Estimates, from a fitted model

# ML-estimated coefficient of linear thermal expansion [10⁻⁶ K⁻¹]; ML-estimated highest phonon frequency [cm⁻¹]
Al0.336In0.7Ni0.916Pt0.046 12.5 331
Bi0.94La0.06NbO4 7.5 889
Ta2ZrSrGe3O13 3.6 949
Cd2Te3Cl2O16 22.1 1002
CaCuAs2 17.0 232
Ca4YTl3Se10 14.9 258
Mn0.38Cd2.62SO6 10.6 1119
In2ZnSi3O10 4.8 1066